- Be3Sc on amorphous HfO2: ML-r2SCAN (remark: a learned potential made the glass; this method failed a lab check) EWF 3.39 eV
- interface between crystalline YWN₂ and a-SiO₂: ML-r2SCAN (remark: a learned potential made the glass; this method failed a lab check) EWF 3.56 eV
- largely disordered HfW on amorphous HfO2 with 7 O/nm² between them: ML-r2SCAN (remark: a learned potential made the glass; this method failed a lab check) EWF 3.70 eV
- Ti3Y on amorphous HfO2: ML-r2SCAN (remark: a learned potential made the glass; this method failed a lab check) EWF 3.35 eV
- interface between NbBe and a-ZrO₂: ML-r2SCAN (remark: a learned potential made the glass; this method failed a lab check) EWF 3.88 eV
- largely disordered HfIr on amorphous Al2O3: ML-r2SCAN (remark: a learned potential made the glass; this method failed a lab check) EWF 3.87 eV
- interface between Co₃Ga and a-SiO₂: ML-r2SCAN (remark: a learned potential made the glass; this method failed a lab check) EWF 4.27 eV
- interface between Ti₃N and a-Al₂O₃, with 7 O/nm² at the interface: ML-r2SCAN (remark: a learned potential made the glass; this method failed a lab check) EWF 4.20 eV